Within ML-r2SCAN, Y6Co16B6Pd (space group F-43m, #216) is found to have an unscreened plasma frequency of 1.70 eV.

Within ML-r2SCAN, intermetallic Hf2ZnNi2W (space group I212121, #24) is found to have an unscreened plasma frequency of 2.89 eV.

Within ML-r2SCAN, MgCo4Se12 (magnesium cobalt selenide) (space group Im-3, #204) is found to have an unscreened plasma frequency of 2.06 eV.

Within ML-r²SCAN, from the Fermi surface, ordered Mg0.5Zn0.5Ni (space group P4/mmm, #123) is found to have an average plasma frequency ω_p of 5.45 eV.

Within ML-r2SCAN, intermetallic V6PtGa (space group Pm-3, #200) is found to have an unscreened plasma frequency of 2.41 eV.

Li2CaZnSb2Rh3 (space group P2/m) was studied in ML-r2SCAN, where its unscreened plasma frequency equals 3.84 eV.

intermetallic Sc2Mn (space group Pnma, #62) was studied in ML-r2SCAN, where its unscreened plasma frequency equals 1.73 eV.

Ba2Si3As12Pd32 (space group Pmmn, #59) was studied in ML-r2SCAN, where its unscreened plasma frequency equals 2.55 eV.

Within ML-r2SCAN, LaIr2Ge (space group I41/amd) is found to have an unscreened plasma frequency of 2.30 eV.

Within ML-r2SCAN, Mn2FeGeC (space group Imma) is found to have an unscreened plasma frequency of 2.26 eV.

intermetallic RbBa3Zn4Au2 (space group R-3, #148) was studied in ML-r2SCAN, where its unscreened plasma frequency equals 2.66 eV.

Sr3PtO (strontium platinum oxide) (space group Pm-3m, #221) was studied in ML-r2SCAN, where its unscreened plasma frequency equals 3.48 eV.